Machine-learning estimates, not calculations

Calculations on an iron interstitial paired with an extra, interstitial lithium atom in monoclinic HfO2 with estimated HSE06 yield a charge-neutral pair binding energy of 0.42 eV.